Approximate values from a learned model for materials that may not exist:

With ML-r²SCAN, we obtain for Ge1 Mo2 Ti1 (#225) a plasma frequency of 4.60 eV.
With ML-r²SCAN, we obtain for Rh2 Sn9 Y3 (#71) a plasma frequency of 3.22 eV.
With ML-r2SCAN+rVV10 with HSE06 band edges, we obtain for I-42d CuInS2(101) on 6H SiC(10-10) a valence offset (film less substrate) of 0.81 eV.
With ML-r2SCAN+rVV10, we obtain for amorphous ZnTaYON (27.4 at.% Zn, 13.7 at.% Ta, 3.1 at.% Y, 34.6 at.% O and 21.2 at.% N) (remark: a learned potential made the glass) a formation energy of -1.77 eV/atom.
Calculations on Hf and Zr on each other's sites in Zr2Hf2C3 (C2/m) (charge: 0) with ML-r²SCAN yield an energy to exchange two nearby atoms of 0.16 eV.
With ML-r²SCAN, we obtain for amorphous Ge–As–Sb (20 at.% Ge, 58 at.% As and 22 at.% Sb) (remark: a learned potential made the glass) a static dielectric constant of 24.0.
With ML-r2SCAN+rVV10, we obtain for Sb2VSe4 (P-42m) (remark: without LO-TO splitting) a highest zone-center phonon frequency of 248 cm⁻¹.
Calculations on LuNi8 (I4/mmm) with ML-r²SCAN yield an estimated band gap of 0.00 eV.
With ML-r2SCAN+rVV10, we obtain for the (11-2) surface of Ag(O2)2F (C2/m) a surface energy of 0.20 J/m².
Calculations on Fe1 O4 Rh2 (#135) with ML-r2SCAN+U yield an estimated band gap of 0.62 eV.
With ML-r2SCAN+rVV10, we obtain for a neutral vacant Te site (Va_Te) in K2 Mg1 Te4 Th1 (#10) (tellurium chemical potential at its upper limit) a formation energy of 3.76 eV.
Calculations on the a-Ta0.8Si0.2O2.06N0.23/InGaAs2 interface with ML-r2SCAN with hybrid band edges (remark: a learned potential made the glass; this method failed a lab check) yield an electron barrier of 2.00 eV.
Calculations on F3 Li1 Sn1 (#160) with ML-HSE06 with spin-orbit coupling yield an estimated band gap of 5.01 eV.
With ML-r2SCAN with hybrid band edges, we obtain for amorphous Ba2Mg2O5 on 4H-SiC (remark: a learned potential made the glass; this method failed a lab check) an electron barrier of 0.11 eV.
Calculations on Bi1 O3 Tl1 (#15) (for T = 300 K) with ML-r2SCAN+U yield an isotopically pure lattice thermal conductivity of 1.43 W/(m K).
Calculations on the β-AlGa0.5In0.5O3/β-Ga1.75In0.25O3 interface grown on β-Ga2O3(010) with an ML model of a dielectric-dependent hybrid with spin–orbit coupling (remark: this method failed a lab check) yield an electron barrier from the first layer into the second of -0.27 eV.
Calculations on Fm-3m LiCl(100) grown on R-3 ZnPtF6(01-12), coincidence cell 2 with ML-r2SCAN+rVV10 (remark: this method failed a lab check) yield a work of separation of 0.27 J/m².
With ML-r2SCAN+rVV10 with HSE06 band edges, we obtain for P212121 Rb2S5(001) on R-3m RbYS2(0001) a valence offset (film less substrate) of -0.65 eV.
With ML-r2SCAN with hybrid band edges, we obtain for the a-Al2Ti2O7/InP interface (remark: a learned potential made the glass; this method failed a lab check) an electron barrier of 1.73 eV.
Calculations on Cl12 Cu5 Mg1 (#12) with ML-r2SCAN+U+rVV10 yield an estimated band gap of 1.18 eV.
Calculations on As1 Co1 O6 Sr1 (#149) with ML-r²SCAN (remark: without LO-TO splitting) yield a highest zone-center phonon frequency of 714 cm⁻¹.
Calculations on P-6m2 MoC(10-10) grown on Fm-3m Ir(100) with ML-r2SCAN+rVV10 (remark: this method failed a lab check) yield a work of separation of 5.90 J/m².
With ML-HSEsol, we obtain for Cl6 K2 Pu1 (#225) an estimated band gap of 2.84 eV.
Calculations on Pnma Sb2Se3(101) on P-4m2 InGaAs2(100) [zincblende (110)] with ML-r2SCAN+rVV10 with HSE06 band edges yield a valence offset (film less substrate) of -0.80 eV.